Estimated by a model fitted to DFT

Within ML-predicted r²SCAN+rVV10, a film of cubic Yb(100) on hexagonal Co(10-10) is found to have a work of separation of 2.8 J/m².

Within ML-predicted r²SCAN+rVV10, a film of tetragonal Fe2B(001) on cubic ScAs(100) is found to have a work of separation of 2.5 J/m².

a film of cubic RuAl(100) on C15 YRh2(100) was studied in ML-predicted r²SCAN+rVV10, where its work of separation equals 4 J/m².

a film of orthorhombic Sr3Sn2O7(100) on half-Heusler LiZnP(110) was studied in ML-predicted r²SCAN+rVV10, where its work of separation equals 0.8 J/m².

a film of L12 ScRh3(100) on NaCl-type LiH(100) was studied in ML-predicted r²SCAN+rVV10 (remark: this method failed a lab check: work of separation), where its work of separation equals 2.8 J/m².

Within ML-predicted r²SCAN+rVV10, a film of orthorhombic AlTaO4(010) on cubic CsPbF3(110) is found to have a work of separation of 1.1 J/m².

Within ML-predicted r²SCAN+rVV10, a film of tetragonal Hf3Ge2(110) on orthorhombic BaPd(111) is found to have a work of separation of 2.4 J/m².

Ba(110) on top of CaTiO3(100) (orthorhombic perovskite type) was studied in ML-predicted r²SCAN+rVV10 (remark: this method failed a lab check: a work of adhesion's change between two substrates), where its work of separation equals 1 J/m².

Within ML-predicted r²SCAN+rVV10, a film of cubic TiPtGe(110) on orthorhombic LaYO3(100) is found to have a work of separation of 2.6 J/m².

Ru(0001) on top of Al2SiO5(101) (andalusite type) was studied in ML-predicted r²SCAN+rVV10 (remark: this method failed a lab check: a work of adhesion's change between two substrates), where its work of separation equals 1.1 J/m².

a film of hexagonal Ti2AlC(0001) on monoclinic Pd7Se2(001) was studied in ML-predicted r²SCAN+rVV10, where its work of separation equals 4.5 J/m².

Within ML-predicted r²SCAN+rVV10, P42/mnm MgF2(100) on P21/c La2Si2O7(001) is found to have a work of separation of 0.9 J/m².

Within ML-predicted r²SCAN+rVV10, a film of rhombohedral Y2C(0001) on orthorhombic NiSi(111) is found to have a work of separation of 3.3 J/m².

Within ML-predicted r²SCAN+rVV10, a film of fcc Pt(110) on L21 Co2MnGe(110) is found to have a work of separation of 4.6 J/m².

Pd(111) on ThO2(110) (fluorite structure) was studied in ML-predicted r²SCAN+rVV10 (remark: this method failed a lab check: a work of adhesion's change between two substrates), where its work of separation equals 1.4 J/m².

I4/mcm V5Si3(100) on F-43m AgI(100) was studied in ML-predicted r²SCAN+rVV10 (remark: this method failed a lab check: work of separation), where its work of separation equals 2.1 J/m².

Within ML-predicted r²SCAN+rVV10, a film of orthorhombic KNbO3(100) on orthorhombic SrHfO3(010) is found to have a work of separation of 1.1 J/m².

a film of NiAs-type RhTe(10-10) on tetragonal BiOBr(001) was studied in ML-predicted r²SCAN+rVV10 (remark: this method failed a lab check: work of separation), where its work of separation equals 0.2 J/m².

Within ML-predicted r²SCAN+rVV10, a film of orthorhombic Ag3Sn(100) on monoclinic TaSe3(10-1) is found to have a work of separation of 0.5 J/m².

a film of β-MoTe2(001) on cubic LuPd(100) was studied in ML-predicted r²SCAN+rVV10, where its work of separation equals 1.9 J/m².

Within ML-predicted r²SCAN+rVV10, a film of orthorhombic CaAg(001) on tetragonal TaP(001) is found to have a work of separation of 2.5 J/m².

a film of rhombohedral Ni3C(11-23) on monoclinic ScTaO4(010) was studied in ML-predicted r²SCAN+rVV10 (remark: this method failed a lab check: work of separation), where its work of separation equals 1.1 J/m².

Within ML-predicted r²SCAN+rVV10, a film of AlB2-type YSi2(10-10) on face-centered cubic Ag(111) is found to have a work of separation of 1.8 J/m².

a film of tetragonal W2B(211) on tetragonal BaNb4O6(100) was studied in ML-predicted r²SCAN+rVV10, where its work of separation equals 3.7 J/m².